Machine-learning estimates for real and hypothetical materials (not first-principles results):

We ran ML-r2SCAN on Pt3HfO8 in P63mc and found that its elastic constant (C33) is 167 GPa.